Estimates for ideal, clean interfaces

{"compound": "Fm-3m Ag(100) on P6/mmm NbB2(10-11)", "method": "ML-estimated r2SCAN+rVV10", "work of separation W_sep [J/m²]": 2.21}
{"compound": "Hf3Te2(001) [I4/mmm] on a RuB2(001) [Pmmn] substrate", "method": "ML-estimated r2SCAN+rVV10", "work of separation W_sep [J/m²]": 1.32}
{"compound": "MgAl2O4(110) [Fd-3m] on a LaTaO4(100) [P2_1/c] substrate", "method": "ML-estimated r2SCAN+rVV10", "work of separation W_sep [J/m²]": 1.51}
{"compound": "LaCd(110) [Pm-3m] on an AlGaAs2(100) [P-4m2] [zincblende (110)] substrate", "method": "ML-estimated r2SCAN+rVV10", "remark": "this method failed a lab check: work of separation", "work of separation W_sep [J/m²]": 1.89}
{"compound": "CuAl2(110) [I4/mcm] on a HfO2(001) [P4_2/nmc] substrate", "method": "ML-estimated r2SCAN+rVV10", "remark": "this method failed a lab check: work of separation", "work of separation W_sep [J/m²]": 1.31}
{"compound": "MgRh2O4(110) [Fd-3m] on a CdSe(110) [F-43m] substrate", "method": "ML-estimated r2SCAN+rVV10", "work of separation W_sep [J/m²]": 1.74}
{"compound": "CuI(110) [F-43m] on an AlInAs2(100) [P-4m2] [zincblende (110)] substrate", "method": "ML-estimated r2SCAN+rVV10", "work of separation W_sep [J/m²]": 1.02}
{"compound": "WC(10-10) [P-6m2] on a PdGe(011) [Pnma] substrate", "method": "ML-estimated r2SCAN+rVV10", "work of separation W_sep [J/m²]": 2.22}
{"compound": "I4/mmm In(001) on R-3c Al2O3(01-12)", "method": "ML-estimated r2SCAN+rVV10", "remark": "this method failed a lab check: work of separation", "work of separation W_sep [J/m²]": 0.54}
{"compound": "Fd-3m HfW2(110) on Immm CsO(010)", "method": "ML-estimated r2SCAN+rVV10", "remark": "this method failed a lab check: work of separation", "work of separation W_sep [J/m²]": 2.15}
{"compound": "P6/mmm YSi2(10-11) on Im-3m Fe(110)", "method": "ML-estimated r2SCAN+rVV10", "work of separation W_sep [J/m²]": 3.41}
{"compound": "Pnma Co2Si(101) on I4/mcm TiSb2(101)", "method": "ML-estimated r2SCAN+rVV10", "work of separation W_sep [J/m²]": 3.01}
{"compound": "P213 CoSi(110) on Fm-3m K2S(111)", "method": "ML-estimated r2SCAN+rVV10", "remark": "this method failed a lab check: work of separation", "work of separation W_sep [J/m²]": 0.58}
{"compound": "PrCd(100) [Pm-3m] on a Sr3Sn2O7(100) [Cmcm] substrate", "method": "ML-estimated r2SCAN+rVV10", "remark": "this method failed a lab check: work of separation", "work of separation W_sep [J/m²]": 1.3}
{"compound": "Pm-3m LaZn(110) on P63/mmc La(0001)", "method": "ML-estimated r2SCAN+rVV10", "work of separation W_sep [J/m²]": 1.73}
{"compound": "NiSi2(110) [Fm-3m] on a ScAuSn(110) [F-43m] substrate", "method": "ML-estimated r2SCAN+rVV10", "remark": "this method failed a lab check: work of separation", "work of separation W_sep [J/m²]": 2.11}
{"compound": "FePt(001) [P4/mmm] on a MoO2(101) [P4_2/mnm] substrate", "method": "ML-estimated r2SCAN+rVV10", "work of separation W_sep [J/m²]": 2.71}
{"compound": "YZn(110) [Pm-3m] on a LaLuO3(100) [Pnma] substrate", "method": "ML-estimated r2SCAN+rVV10", "remark": "this method failed a lab check: work of separation", "work of separation W_sep [J/m²]": 1.56}
{"compound": "ScPt3(100) [Pm-3m] on a CsN3(100) [I4/mcm] substrate", "method": "ML-estimated r2SCAN+rVV10", "remark": "this method failed a lab check: work of separation", "work of separation W_sep [J/m²]": 0.88}
{"compound": "P213 CoSi(100) on I41md NbAs(001)", "method": "ML-estimated r2SCAN+rVV10", "work of separation W_sep [J/m²]": 4.17}
{"compound": "NiAl(110) [Pm-3m] on a Bi2Ir2O7(110) [Fd-3m] substrate", "method": "ML-estimated r2SCAN+rVV10", "work of separation W_sep [J/m²]": 2.92}
{"compound": "R-3 MgPdF6(01-12) on R-3m CaCN2(01-12)", "method": "ML-estimated r2SCAN+rVV10", "work of separation W_sep [J/m²]": 0.82}
{"compound": "R-3m HgIn(11-20) on P63/mmc Zr2InN(0001)", "method": "ML-estimated r2SCAN+rVV10", "work of separation W_sep [J/m²]": 2.9}
{"compound": "Lu(10-10) [P6_3/mmc] on a CoGa3(111) [P4_2/mnm] substrate", "method": "ML-estimated r2SCAN+rVV10", "work of separation W_sep [J/m²]": 3.11}
{"compound": "NbGa3(001) [I4/mmm] on a CuS2(100) [Pa-3] substrate", "method": "ML-estimated r2SCAN+rVV10", "work of separation W_sep [J/m²]": 1.61}
{"compound": "InF3(0001) [R-3c] on a MgBr2(0001) [P-3m1] substrate", "method": "ML-estimated r2SCAN+rVV10", "work of separation W_sep [J/m²]": 0.22}
{"compound": "Cu(110) [Fm-3m] on a MgPd(110) [Pm-3m] substrate", "method": "ML-estimated r2SCAN+rVV10", "work of separation W_sep [J/m²]": 2.85}
{"compound": "O-terminated PdCoO2(0001) (delafossite type) with a Sb(0001) overlayer", "method": "ML-estimated r2SCAN+rVV10", "remark": "this method has passed no lab check, and failed one on pairs that react", "work of separation W_sep [J/m²]": 1.47}
{"compound": "MoB2(01−12) (rhombohedral MoB2 type) with a W(110) overlayer", "method": "ML-estimated r2SCAN+rVV10", "remark": "this method has passed no lab check, and failed one on pairs that react", "work of separation W_sep [J/m²]": 4.45}
{"compound": "Pnnm PtGe2(101) on Pm-3m LuMg(110)", "method": "ML-estimated r2SCAN+rVV10", "work of separation W_sep [J/m²]": 3.12}
{"compound": "ZrSiS(001) [P4/nmm] on a Tb(10-10) [P6_3/mmc] substrate", "method": "ML-estimated r2SCAN+rVV10", "work of separation W_sep [J/m²]": 2.13}
{"compound": "P-31c Ti3O(0001) on Pbcm CaNb2O4(010)", "method": "ML-estimated r2SCAN+rVV10", "remark": "this method failed a lab check: work of separation", "work of separation W_sep [J/m²]": 1.55}